# A fitted model's guesses for known or invented materials (not first-principles results)

ML-r2SCAN+rVV10 gives (ZrO2)0.529(Al2O3)0.206(La2O3)0.206(Nb2O5)0.059 glass (remark: a learned potential made the glass) an energy of formation from the elements of -3.53 eV per atom. ML-DFT (r2SCAN) gives Fe61Co32Y7 glass (at.%) (remark: a learned potential made the glass) an energy of formation from the elements of 0.06 eV per atom. ML-r2SCAN+rVV10 predicts that Fe11Ge37As22Se30 glass (at.%) (remark: a learned potential made the glass) has an energy of formation from the elements of -0.09 eV per atom. ML-r2SCAN+rVV10 gives (HfO2)0.747(Ga2O3)0.205(WO3)0.048 glass (remark: a learned potential made the glass) an energy of formation from the elements of -3.13 eV per atom. ML-r2SCAN+rVV10 gives amorphous Sn54Ga30As16 oxide (remark: a learned potential made the glass) an energy of formation from the elements of -1.79 eV per atom. ML-DFT (r2SCAN) gives Co52B48 glass (at.%) (remark: a learned potential made the glass) an energy of formation from the elements of -0.05 eV per atom. ML-r2SCAN+rVV10 gives amorphous Pb16Te79Si5 (remark: a learned potential made the glass) an energy of formation from the elements of -0.01 eV per atom. ML-r2SCAN+rVV10 predicts that amorphous B75Ca21As4 oxide (remark: a learned potential made the glass) has an energy of formation from the elements of -2.69 eV per atom. ML-r2SCAN+rVV10 gives amorphous Si52La27Zr21 oxide (remark: a learned potential made the glass) an energy of formation from the elements of -3.35 eV per atom. ML-r2SCAN+rVV10 predicts that (B2O3)0.852(TiO2)0.148 glass (remark: a learned potential made the glass) has an energy of formation from the elements of -2.63 eV per atom. ML-r2SCAN+rVV10 predicts that (In2O3)0.6(ZnO)0.256(MgO)0.144 glass (remark: a learned potential made the glass) has an energy of formation from the elements of -1.82 eV per atom. ML-r2SCAN+rVV10 gives (SiO2)0.586(B2O3)0.274(MgO)0.14 glass (remark: a learned potential made the glass) an energy of formation from the elements of -2.78 eV per atom. ML-r2SCAN+rVV10 gives amorphous Hf67B33 oxide (remark: a learned potential made the glass) an energy of formation from the elements of -3.38 eV per atom. ML-r2SCAN+rVV10 gives amorphous Zr41Si36Al23 oxide (remark: a learned potential made the glass) an energy of formation from the elements of -3.28 eV per atom. ML-r2SCAN+rVV10 gives amorphous Ge27Se37Te36 (remark: a learned potential made the glass) an energy of formation from the elements of -0.07 eV per atom. ML-r2SCAN+rVV10 predicts that W14Ge43S43 glass (at.%) (remark: a learned potential made the glass) has an energy of formation from the elements of -0.18 eV per atom. ML-r2SCAN+rVV10 gives (ZnO)0.65(GeO2)0.14(TiO2)0.12(WO3)0.09 glass (remark: a learned potential made the glass) an energy of formation from the elements of -1.95 eV per atom. ML-r2SCAN+rVV10 gives Hf2As73Te25 glass (at.%) (remark: a learned potential made the glass) an energy of formation from the elements of 0.10 eV per atom. ML-r2SCAN+rVV10 predicts that Ge21Te20S59 glass (at.%) (remark: a learned potential made the glass) has an energy of formation from the elements of -0.13 eV per atom. ML-r2SCAN+rVV10 gives amorphous Ti63Hf17Sr14Ta6 oxide (remark: a learned potential made the glass) an energy of formation from the elements of -3.40 eV per atom. ML-r2SCAN+rVV10 gives Si0.5Al0.4B0.1O1.48N0.18 glass (remark: a learned potential made the glass) an energy of formation from the elements of -2.75 eV per atom. ML-r2SCAN+rVV10 gives (SnO2)0.742(Al2O3)0.214(In2O3)0.044 glass (remark: a learned potential made the glass) an energy of formation from the elements of -2.18 eV per atom. ML-DFT (r2SCAN) gives Zr61Ta20Nb19 glass (at.%) (remark: a learned potential made the glass) an energy of formation from the elements of 0.18 eV per atom. ML-r2SCAN+rVV10 predicts that Po26Ga3Ge13Sb58 glass (at.%) (remark: a learned potential made the glass) has an energy of formation from the elements of 0.09 eV per atom.